Machine-learning estimates, not calculations

| Compound | Symmetry | Case | Theory | Migration barrier [eV] |
|---|---|---|---|---|
| SiC | P63mc | V_C-mediated S_C diffusion, 4H, charge state +1 | ML-estimated HSE06 | 4.33 |
| ZnSe | F-43m | Pt migration by the interstitial mechanism, zinc-blende, charge +2 | ML-predicted r2SCAN | 0.75 |
| BeO | P63mc | V_Be-mediated W_Be diffusion, wurtzite, charge state +2 | ML-estimated r2SCAN | 2.93 |
| YF3 | Pnma | migration of the niobium interstitial, orthorhombic, charge state +1 | ML-HSE06 | 1.33 |
| HfO2 | P21/c | V_O-mediated C_O diffusion, monoclinic, charge state -2 | surrogate r2SCAN | 3.12 |
| ZrSiO4 | I41/amd | migration of the tantalum interstitial, zircon-type, charge state +5 | estimated r2SCAN | 1.15 |
| TiO2 | P42/mnm | migration of the vanadium interstitial, rutile, charge state +3 | ML-estimated r2SCAN | 1.01 |